Crystal  Space group  System  Method  Remark  Result
CaLa2(Te3O8)(TeO3)2  C2/c  -  ML-HSE06  -  electronic dielectric constant 3.82
amorphous Si93Fe7 oxynitride with 50% N  -  -  ML-r2SCAN  a learned potential made the glass  total dielectric constant (electronic + ionic) 6.64
Ba2LaRuNb4O15  Amm2  -  ML-r2SCAN  -  modulus of rigidity (G) 78 GPa
amorphous Al0.7Mg0.3O0.98N0.25/Si3Ge interface  -  -  ML-r2SCAN with hybrid band edges  a learned potential made the glass; this method failed a lab check  ΔEc (Al0.7Mg0.3O0.98N0.25 relative to Si3Ge) 1.55 eV
MnH2Se2  C2/m  -  ML-r2SCAN+rVV10  -  estimated bandgap energy 0.00 eV
Sc2Pt on CdS(10-10)  -  -  ML-r2SCAN  -  interfacial energy γ -1.45 J/m^2
BaCaGe  Pnma  (001) surface  ML-RPBE  -  E_ads of NH (RPBE) -0.17 eV
Si(111)–Pd2Ge interface  -  -  ML-r2SCAN with HSE06 band edges  this method failed a lab check  n-type Schottky barrier height 0.60 eV